Estimates, from a fitted model

Columns: ML-estimated atomic volume Ω [Å³]; ML-estimated thermal conductivity [W/(m K)]; ML-estimated heat of formation [eV per atom]; ML-estimated Debye temperature Θ_D [K]; ML-estimated melting point [kelvins]
F18 K5 Si1 Sm3 | 15.25, 1.39, -3.8, 298, 1061
MnC6O6Br2H6 | 12.69, 1.85, -0.74, 249, 549
AsYH2F10 | 13.01, 1.33, -2.7, 251, 412
Bi5 Ce9 O5 | 26.2, 1.61, -2.2, 199, 1941
K2SiTe3 | 36.9, 0.88, -0.79, 141, 854
Ba2ErAsO6 | 14.17, 3.54, -3.0, 461, 2124
Ba3 Cu5 Lu2 O11 | 13.48, 4.81, -2.2, 365, 1701
Ba1 Cl2 Fe2 Mo2 O8 | 16.89, 1.77, -2.1, 285, 1298